crystal  symmetry  case  theory  remark  result
PtScTe  Cmcm, no. 63  -  ML-r2SCAN  -  intraband plasma energy at the r2SCAN level 3.6 eV
HgCu2GePSe5  C2221, no. 20  Cu/Hg site exchange, charge: 0  ML-r²SCAN+rVV10  -  site-exchange energy for two neighboring atoms 0.2 eV
Ag18In18Cd2Ca3Na (211)  P4/mmm, no. 123  -  ML-r2SCAN  -  surface energy per unit area 0.6 J/m2
amorphous As9Ge24S26Se23Si18  -  -  an ML model of a learned potential  -  mass density ρ_m 3.3 g/cm³
amorphous Hf0.56La0.27Si0.17OxNy (N/(N+O) = 0.75)  -  -  ML-r²SCAN+rVV10  a learned potential made the glass  material density 8.0 g/cm³
rock-salt NdSb(100)/spinel MgIn2S4(100) interface  -  -  ML-r²SCAN+rVV10  this method failed a lab check  ideal work of separation (W_sep) 0.8 J/m2
CdCu2GeSe4  I-42m, no. 121  -  ML-r2SCAN  -  orientation-averaged linear expansion coefficient α(300 K) 10 ppm/°C
AgPt on an a-HfO2 substrate, with 7 interfacial O atoms per nm²  -  -  ML-r2SCAN  a learned potential made the glass; this method failed a lab check  WF_eff 6.2 eV
amorphous As50Al29Dy21 oxynitride with 29% N  -  -  ML-r2SCAN  a learned potential made the glass  predicted energy gap including band tails 2.9 eV
Al2Cu2Te3S  C2, no. 5  Mg replacing Cu (Mg_Cu)  ML-r²SCAN+rVV10 with HSE06 band edges  further charges may be stable  ε(1+/0) − E_v 1.9 eV
Hf3Mn (0001)  P63/mmc, no. 194  -  ML-r2SCAN  -  surface energy per unit area 1.9 J/m2
A-site-ordered perovskite Ti4Cu3SrO12  -  neutral vacancy on the O sublattice (V_O), O-rich regime  ML-r2SCAN  -  formation enthalpy 3.7 eV